{"compound": "CuAu(101) on PbWO4(001) (scheelite structure)", "method": "ML-r²SCAN+rVV10 with HSE06 band edges", "n-SBH [eV]": 1.54}
{"compound": "NiTe₂–Sb₂Te₃ monolayer interface", "method": "ML-r²SCAN+rVV10 with HSE06 band edges", "remark": "this method failed a lab check", "n-SBH [eV]": 0.04}
{"compound": "ZnGeN₂(100) [Pna2₁] on a HfS₂(0001) [P3̄m1] substrate", "method": "ML-r²SCAN+rVV10 with HSE06 band edges", "valence band offset (ZnGeN₂ relative to HfS₂) [eV]": -0.08}
{"compound": "Rb₂Sr₅VCu₆Se₃", "space_group": "No. 146", "method": "ML-r2SCAN", "ΔEf [eV/atom]": -0.65}
{"compound": "CuSi on amorphous Al2O3", "method": "ML-r2SCAN", "remark": "a learned potential made the glass", "unrelaxed Wad [J m-2]": 1.20}
{"compound": "ZnSnSiO₅", "space_group": "No. 130", "method": "ML-r2SCAN", "conduction-band effective mass [m0]": 0.37}
{"compound": "Si₁₋ₓGeₓ (x = 0.21875)/Si₀.₇₈₁₂₅Ge₀.₁₅₆₂₅Sn₀.₀₆₂₅ heterojunction, (001) orientation, at the in-plane lattice constant of Si", "method": "ML-HSE06 + spin-orbit coupling", "remark": "this method failed a lab check", "valence band offset (Si₀.₇₈₁₂₅Ge₀.₂₁₈₇₅ relative to Si₀.₇₈₁₂₅Ge₀.₁₅₆₂₅Sn₀.₀₆₂₅) [eV]": -0.19}
{"compound": "La₃Au₈Ga₃", "space_group": "No. 12", "method": "ML-r2SCAN", "plasma frequency [eV]": 3.52}
{"compound": "Au₃ScO₆", "space_group": "No. 2", "system": "Br replacing O", "method": "ML-r²SCAN with HSE06 band edges", "remark": "further charges may be stable", "E(+1/0) - E_VBM [eV]": 1.73}
{"compound": "Ba₅Sn₂P₆", "space_group": "No. 55", "system": "Pᵢ diffusion, path: the easiest", "method": "ML-HSE06 on a learned potential's paths", "activation barrier for hopping [eV]": 0.96}
{"compound": "Al0.375Ga0.625Sb/In0.0625Al0.9375As0.375Sb0.625 on In0.1875Al0.8125Sb(001)", "method": "ML-HSE06 + spin-orbit coupling", "remark": "this method failed a lab check", "valence band offset (Al₀.₃₇₅Ga₀.₆₂₅Sb relative to In₀.₀₆₂₅Al₀.₉₃₇₅As₀.₃₇₅Sb₀.₆₂₅) [eV]": 0.32}
{"compound": "ordered Hf₁.₅Ti₃.₅Mn₄W", "space_group": "No. 156", "method": "ML-r2SCAN", "estimated VBM–CBM gap [eV]": 0.00}
{"compound": "interface between Ga₃Ag and amorphous ZrO₂, interfacial oxygen 2 nm⁻²", "method": "ML-r2SCAN", "remark": "a learned potential made the glass; this method failed a lab check", "effective metal work function [eV]": 4.18}
{"compound": "(0001)-oriented ordered O₂Sn₀.₅Si₀.₅ surface", "space_group": "No. 166", "method": "ML-RPBE", "RPBE-calculated hydrogen adsorption energy ΔE_H* [eV]": 0.40}
{"compound": "(102̄)-oriented PdTeO₃ surface", "space_group": "No. 11", "method": "ML-r²SCAN+rVV10", "ionization energy [eV]": 4.93}
{"compound": "SrₓCa₁₋ₓSnO₃ (x = 0.5)/KNbO₃ heterojunction, (001) orientation, at the in-plane lattice constant of Ba₀.₅Pb₀.₅TiO₃", "method": "an ML model of a dielectric-dependent hybrid + spin-orbit coupling", "remark": "this method failed a lab check", "valence band offset (Sr₀.₅Ca₀.₅SnO₃ relative to KNbO₃) [eV]": -0.71}
{"compound": "Ti(0001) on AlPO₄(101̄2)", "method": "ML-r²SCAN+rVV10 with HSE06 band edges", "n-SBH [eV]": 2.63}
{"compound": "(001)-oriented MgCuPd₂O₆ surface", "space_group": "No. 65", "method": "ML-r2SCAN", "E_vac − EF [eV]": 6.19}
{"compound": "SrPd4Sn6", "space_group": "I-42m", "system": "Pd and Sn on each other's sites, charge: 0", "method": "ML-r2SCAN", "energy cost of swapping two nearby atoms [eV]": 1.40}
{"compound": "KNbO₃/SrHfₓSn₁₋ₓO₃ (x = 0.25) heterojunction, (001) orientation, at the in-plane lattice constant of LaGa₀.₂₅Sc₀.₇₅O₃", "method": "an ML model of a dielectric-dependent hybrid + spin-orbit coupling", "remark": "this method failed a lab check", "valence band offset (KNbO₃ relative to SrHf₀.₂₅Sn₀.₇₅O₃) [eV]": 0.71}
{"compound": "Ni(N) alloy at 900 K", "method": "ML-r2SCAN", "ΔG_seg (bulk → GB) [eV]": -0.79}
{"compound": "amorphous hafnium lanthanum zirconium oxynitride (Hf₀.₆₃La₀.₂₄Zr₀.₁₃O₀.₈₂₅N₀.₇₀₃)", "method": "ML-r²SCAN with HSE06's shift", "remark": "a learned potential made the glass; this method failed a lab check", "estimated Tauc gap [eV]": 3.22}
{"compound": "K₂Ca₂Gd₂C₂O₉", "space_group": "No. 18", "method": "ML-r2SCAN", "ε∞": 3.22}
{"compound": "(101̄0)-oriented YMg₉ScZn₉Pd₄ surface", "space_group": "No. 164", "method": "ML-RPBE", "RPBE-calculated sulfur adsorption energy ΔE_S* [eV]": -2.38}
{"compound": "In6Hg2As7N3", "space_group": "I4/mmm", "system": "(103) surface", "method": "ML-r2SCAN", "surface energy [J m-2]": 0.40}
{"compound": "Cs₂SnF₆ (cesium hexafluorostannate)", "space_group": "No. 5", "method": "ML-r²SCAN+rVV10", "hole effective mass mp* [m0]": 23.7}
{"compound": "TcMo₃Pt₄O₁₆", "space_group": "No. 2", "method": "ML-r2SCAN", "ΔEf [eV/atom]": -1.37}
{"compound": "Y4Cr2AuSb8", "space_group": "R-3m", "method": "ML-r²SCAN+rVV10", "bulk modulus [GPa]": 69}
{"compound": "Pd₃P on a 4H-SiC(0001) substrate", "method": "ML-r2SCAN", "areal energy density of the interface [J m-2]": 1.15}
{"compound": "(201̄)-oriented NaCr₄S₈ surface", "space_group": "No. 8", "method": "ML-r2SCAN", "surface energy [J m-2]": 0.21}
{"compound": "FrTaBr₆", "space_group": "No. 15", "method": "ML-r²SCAN+rVV10", "conduction-band effective mass [m0]": 2.34}
{"compound": "CaLaHgAuO₄", "space_group": "No. 10", "system": "Na replacing Ca", "method": "an ML model of the study of a defect (r²SCAN, against HSE06's band edges, with one trapped carrier's self-interaction removed)", "remark": "further charges may be stable", "E_f(defect) at EF = (EV + EC)/2 for the most favorable chemical potentials [eV]": 0.09}